ML-r2SCAN predicts that strontium nitride [#206] has a distance to the next conduction band of 1.29 eV.
ML-r2SCAN predicts that lithium tetrabromoaluminate [#14] has a distance to the next conduction band of 0.49 eV.
ML-r2SCAN+rVV10 predicts that InTe6I3 [#9] has a distance to the next conduction band of 0.09 eV.
ML-r2SCAN gives NaCaHfF7 [#63] a distance to the next conduction band of 0.05 eV.